{"formula": "monoclinic Pt2Ni2Zn5Sc3La3", "sg": "P2/m, #10", "xc": "ML-DFT (r2SCAN)", "ρ(300 K) [μΩ-cm]": 79}
{"formula": "monoclinic CdNp3Rb2Se4O4", "sg": "Pc, #7", "xc": "ML-r2SCAN+rVV10", "predicted electronic band gap [eV]": 0.66}
{"formula": "AuSr on amorphous HfSiO4", "xc": "ML-DFT (r2SCAN)", "remark": "a learned potential made the glass; this method failed a lab check", "Φm,eff [eV]": 3.69}
{"formula": "a-Zr–Si–B–Hf–O–N (15.6 at.% Zr, 9.7 at.% Si, 8.9 at.% B, 4.7 at.% Hf, 36.7 at.% O and 24.4 at.% N)", "xc": "ML-r2SCAN+rVV10", "remark": "a learned potential made the glass", "formation energy per atom [eV atom⁻¹]": -2.43}